Per our discussion, P$_2$Se$_4$O$_{13}$ has an ML-estimated average atomic volume of 13.63 Å³/atom.
Per our discussion, NdFeAsO$_{0.9}$F$_{0.1}$ has an ML-estimated polycrystalline bulk modulus of 93 gigapascals.
Per our discussion, Y$_2$CdS$_{3.9}$O$_{0.1}$ has an ML-estimated band gap E_g of 2.28 eV.
Per our discussion, FeRe$_3$O$_{12}$ has an ML-estimated refraction index of 2.02.
Per our discussion, Hg$_3$Te$_4$Be has an ML-estimated high-frequency permittivity of 11.3.